Bear in mind that LiBF3 has an ML-estimated highest optical mode frequency of 1191 cm⁻¹.